Estimated by a model fitted to DFT

compound & functional & remark & result \\
\hline
Nb2C (100) with a Pa (110) overlayer & estimated r2SCAN+rVV10 & - & work per unit area to separate the interface into two free surfaces 4.57 J/m² \\
Sc2O2S (0001) with an InTe (100) overlayer & estimated r2SCAN+rVV10 & this method failed a lab check: work of separation & work per unit area to separate the interface into two free surfaces 0.33 J/m² \\
Pt5Se4 (001) with an Y2C3 (110) overlayer & estimated r2SCAN+rVV10 & - & work per unit area to separate the interface into two free surfaces 2.33 J/m² \\
Immm Ti3B4(001) on Pm-3m YAg(111) & estimated r2SCAN+rVV10 & - & work per unit area to separate the interface into two free surfaces 2.25 J/m² \\
AuSn (10-11) with an AuSn4 (110) overlayer & estimated r2SCAN+rVV10 & - & work per unit area to separate the interface into two free surfaces 1.2 J/m² \\
Im-3m Li(110) on I4/mmm NbGa3(112) & estimated r2SCAN+rVV10 & - & work per unit area to separate the interface into two free surfaces 1.9 J/m² \\
MnIr (101) with a Cu (110) overlayer & estimated r2SCAN+rVV10 & - & work per unit area to separate the interface into two free surfaces 3.31 J/m² \\
ilmenite-type CaSnO3 (10-14) with a HfRu (110) overlayer & estimated r2SCAN+rVV10 & this method failed a lab check: work of separation & work per unit area to separate the interface into two free surfaces 2.95 J/m² \\
CsBr (110) with a Sr2GeSe4 (100) overlayer & estimated r2SCAN+rVV10 & - & work per unit area to separate the interface into two free surfaces 0.41 J/m² \\
Ir(001) on MoN(10−11) (δ-MoN structure) & estimated r2SCAN+rVV10 & this method has passed no lab check, and failed one on pairs that react & reversible work per unit area to separate the interface into two free surfaces 4.57 J/m² \\
P213 RhSi(111) on Pm-3m LaSn3(100) & estimated r2SCAN+rVV10 & - & work per unit area to separate the interface into two free surfaces 2.72 J/m² \\
P42/mnm MgF2(110) on P63/mmc Zr2N2S(0001) & estimated r2SCAN+rVV10 & - & work per unit area to separate the interface into two free surfaces 0.71 J/m² \\
Pt2Te3 (0001) with an YZn (100) overlayer & estimated r2SCAN+rVV10 & - & work per unit area to separate the interface into two free surfaces 2.1 J/m² \\
CaO (100) with a CuAu (110) overlayer & estimated r2SCAN+rVV10 & this method failed a lab check: work of separation & work per unit area to separate the interface into two free surfaces 0.85 J/m² \\
LaAsTe (101) with a TiC (100) overlayer & estimated r2SCAN+rVV10 & this method failed a lab check: work of separation & work per unit area to separate the interface into two free surfaces 0.61 J/m² \\
P63/mmc Dy(10-11) on P63/mmc BN(0001) & estimated r2SCAN+rVV10 & this method failed a lab check: work of separation & work per unit area to separate the interface into two free surfaces 0.82 J/m² \\